Estimates, from a fitted model

For each compound: ML-estimated hardness [GPa]; ML-estimated formation energy [eV per atom]; ML-estimated incompressibility [GPa]; ML-estimated thermal conductivity λ [W/(cm K)]
Pt-Rh compound Pt5.36Rh0.64 | 0.90, 0.02, 271, 0.53
Tl-In compound Tl2In3 | 0.243, -0.04, 36.5, 0.47
Fm-3m Ti0.41W0.59C | 30.9, -0.52, 345, 0.31
Cd0.96Zn0.04SiP2 | 9.3, -0.29, 87, 0.11
MgZrNbMoRhC5 | 13.5, -0.42, 236, 0.12
Fe2Ni2HgO5 | 4.94, -1.22, 144, 0.042
Hf2BSe | 9.6, -1.19, 157, 0.22
Ag3As (silver arsenide) | 1.52, 0.03, 86, 0.21
Re5Ge4 (rhenium germanide) (Pnma) | 9.1, -0.04, 226, 0.071
Sm3Si3.4Sn0.6Os7 | 10.5, -0.54, 194, 0.079
Zr0.6Ta0.4B (zirconium tantalum boride) (Pnma) | 21.8, -0.87, 214, 0.49
Tb5Si1.6Ge1.4 | 5.2, -0.86, 74, 0.039
As2Rb | 1.46, -0.43, 16.7, 0.009
Bi6O | 0.56, -0.21, 45.1, 0.077
MgCeGe2Se6 | 2.66, -1.05, 40.3, 0.011
Mo4.17Re0.83Si3 (molybdenum rhenium silicide) | 11.6, -0.38, 247, 0.13